# ML estimates for materials that may not exist

Task: estimate the ML-r2SCAN+rVV10 with HSE06 band edges result for orthorhombic cesium lead bromide (010)/cubic potassium bromide (110).
Answer: VBM of CsPbBr₃ relative to KBr 1.7 eV

Task: estimate the ML-r2SCAN+rVV10 with HSE06 band edges result for tetragonal lanthanum oxychloride (001)/cubic rubidium germanium iodide (100).
Answer: VBM of LaOCl relative to RbGeI₃ -3.1 eV

Task: estimate the ML-r2SCAN+rVV10 with HSE06 band edges result for cubic gallium phosphide (110)/orthorhombic strontium metavanadate (001).
Answer: VBM of GaP relative to SrV₂O₆ 3.1 eV

Task: estimate the ML-r2SCAN+rVV10 with HSE06 band edges result for orthorhombic yttrium borate (100)/cubic silicon(111).
Answer: VBM of YBO₃ relative to Si -4.0 eV

Q: What does ML-r2SCAN+rVV10 with HSE06 band edges give for rhombohedral calcium cyanamide (011̄2)/cubic gallium arsenide (100), fit 2?
A: The VBM of CaCN₂ relative to GaAs is -2.2 eV.

Q: What does ML-r2SCAN+rVV10 with HSE06 band edges give for hexagonal SrIn₂P₂(0001)/cubic strontium oxide (100)?
A: The VBM of SrIn₂P₂ relative to SrO is 2.6 eV.

Q: What does ML-r2SCAN+rVV10 with HSE06 band edges give for cubic cadmium sulfide (110)/hexagonal tungsten disulfide (0001)?
A: The VBM of CdS relative to WS₂ is -1.0 eV.

Q: What does ML-r2SCAN+rVV10 with HSE06 band edges give for R-3m Sr2NI(10-11) on P21/m HfSe3(001)?
A: The VBM of Sr₂NI relative to HfSe₃ is 0.0 eV.